A fitted model's guesses for known or invented materials (not first-principles results).

compound; space group; method; cohesive energy with spin-orbit coupling [eV/atom]
triclinic Nb2Ir; P-1; ML-r2SCAN+rVV10; 7.09
tetragonal Pt14VTa; P4/mmm; ML-DFT-r2SCAN; 5.63
orthorhombic PdCrSi; Pnma; ML-DFT-r2SCAN; 4.49
rhombohedral La4Sc7Si2Ir7; R-3m; ML-DFT-r2SCAN; 5.79
tetragonal Pd3Co2Ga2Hf2N3; P4/mmm; ML-DFT-r2SCAN; 5.24
monoclinic Cu8Au3Al2; C2/m; ML-DFT-r2SCAN; 3.87
monoclinic RhTlCl6; C2; ML-r2SCAN+rVV10; 2.85
monoclinic AgSb; C2/m; ML-DFT-r2SCAN; 2.61
hexagonal Ni8GaZr3Mg3; P6_3/mmc; ML-DFT-r2SCAN; 4.45
rhombohedral TcRaF6; R-3m; ML-DFT-r2SCAN; 4.81
tetragonal AuSc4Se2S; P4/m; ML-DFT-r2SCAN; 5.05
tetragonal SnPt5Hf; P4/mmm; ML-DFT-r2SCAN; 5.79
tetragonal Bi5InSr4; I4; ML-r2SCAN+rVV10; 2.81
rhombohedral Cu6CoFe4InAl8; R3m; ML-DFT-r2SCAN; 4.03
Mo3HfPd4; P4/nmm; ML-DFT-r2SCAN; 5.22
monoclinic Rh3CaAs2; C2/m; ML-DFT-r2SCAN; 4.71
tetragonal CuIrNi; P4/nmm; ML-DFT-r2SCAN; 4.97
tetragonal U5Ta4Zr; P4/mmm; ML-DFT-r2SCAN; 6.22
hexagonal Nb4C2SbTe; P-6m2; ML-DFT-r2SCAN; 6.14
Pd2AgCo; P4/mmm; ML-DFT-r2SCAN; 3.96
rhombohedral Nb2TiAc2N6; R-3m; ML-DFT-r2SCAN; 6.28
tetragonal La3Al2In4; P4; ML-r2SCAN+rVV10; 3.87
orthorhombic Rh3Pd3B2; Cmcm; ML-DFT-r2SCAN; 5.27
Li2NbO3; C2/m; ML-DFT-r2SCAN; 5.57